A fitted model's guesses (not calculations):

Calculations on the V_{Ge} defect in Cu2GeO2S2Zn in Pmn21 (in the growth that favours it most) with ML-r²SCAN with HSE06 band edges (remark: further charges may be stable) yield an E_f(q = +2, EF = E_VBM) of 4.10 eV.

With ML-r²SCAN+rVV10 with HSE06 band edges, we obtain for the V_{Se} defect in AlLaSe5Sr2 in Cmc21 (in the growth that favours it most) (remark: further charges may be stable) an E_f(q = +2, EF = E_VBM) of -1.91 eV.

With ML-r²SCAN with HSE06 band edges, we obtain for the S_{i} defect in CaMg2S3 in P-3m1 (in the growth that favours it most) (remark: further charges may be stable) an E_f(q = +2, EF = E_VBM) of 0.90 eV.

Calculations on Ti vacancy in SrTi2O5 in Cmce (in the growth that favours it most) with ML-r²SCAN with HSE06 band edges (remark: further charges may be stable) yield an E_f(q = +2, EF = E_VBM) of 3.03 eV.

With ML-r²SCAN with HSE06 band edges, we obtain for the V_{Se} defect in As2CsIn3Se2 in P-4m2 (in the growth that favours it most) (remark: further charges may be stable) an E_f(q = +2, EF = E_VBM) of 0.30 eV.

With ML-r²SCAN with HSE06 band edges, we obtain for the P_{S} defect in IrS2 in Pnma (in the growth that favours it most) (remark: further charges may be stable) an E_f(q = +2, EF = E_VBM) of 1.14 eV.

Calculations on the Rh_{Ba} defect in Ba2MgMoO6 in C2/m (in the growth that favours it most) with ML-r²SCAN with HSE06 band edges (remark: further charges may be stable) yield an E_f(q = +2, EF = E_VBM) of -0.59 eV.

Calculations on Ni on Ti's site in CaTiTeO6 in P312 (in the growth that favours it most) with ML-r²SCAN with HSE06 band edges (remark: further charges may be stable) yield an E_f(q = +2, EF = E_VBM) of 0.47 eV.

With ML-r²SCAN with HSE06 band edges, we obtain for the V_{In} defect in AsInSe in P213 (in the growth that favours it most) (remark: further charges may be stable) an E_f(q = +2, EF = E_VBM) of 1.64 eV.

Calculations on the V_{O} defect in O6SrZnZr2 in R-3 (in the growth that favours it most) with ML-r²SCAN with HSE06 band edges (remark: further charges may be stable) yield an E_f(q = +2, EF = E_VBM) of -4.57 eV.

With ML-r²SCAN with HSE06 band edges, we obtain for the Cr_{Sb} defect in SbSe4Y in C2/c (in the growth that favours it most) (remark: further charges may be stable) an E_f(q = +2, EF = E_VBM) of 1.09 eV.

With ML-r²SCAN+rVV10 with HSE06 band edges, we obtain for the V_{Ba} defect in BaMg5Te6 in C2/m (in the growth that favours it most) (remark: further charges may be stable) an E_f(q = +2, EF = E_VBM) of 0.63 eV.